A fitted model's guesses for real and hypothetical materials (not simulated directly):

ML-r²SCAN on a learned potential's paths run on Pt3Cu4 (space group R-3m), Cu migration by the interstitial mechanism, path: the easiest finished: E_mig = 0.4 eV
ML-r²SCAN on a learned potential's paths run on Ru2SiTi (space group P4/mmm), Ru_i migration, path: the easiest finished: E_mig = 0.6 eV
ML-r²SCAN on a learned potential's paths run on Mn7GeN2 (space group P4/mmm), N migration by the vacancy mechanism, path: the easiest finished: E_mig = 1.9 eV
ML-HSE06 on a learned potential's paths run on Ca4Mn3O10 (space group Cmce), V_O migration, ion charge: -2, path: the easiest finished: E_mig = 0.7 eV
ML-HSE06 on a learned potential's paths run on bismuth telluride (space group R-3m), Te_i migration, path: the easiest finished: E_mig = 0.6 eV
ML-r²SCAN on a learned potential's paths run on zinc telluride (space group F-43m), V_Zn migration, ion charge: 2, path: the easiest finished: E_mig = 1.3 eV
ML-HSE06 on a learned potential's paths run on BaF6MgV (space group Cccm), Ba_i migration, ion charge: 1, path: the easiest finished: E_mig = 1.4 eV
ML-HSE06 on a learned potential's paths run on zinc germanium arsenide (space group I-42d), Zn_i migration, ion charge: 2, path: the easiest finished: E_mig = 0.4 eV